Neural-network predictions for known or invented materials.

We ran ML-r2SCAN on Al(NO3)2F in Cmme and found that its electronic dielectric constant is 2.29.
We ran ML-r2SCAN+rVV10 with HSE06 band edges on Zn(0001) on WO3(−101) (monoclinic tungsten trioxide structure) and found that its Ec − EF at the interface is 0.11 eV.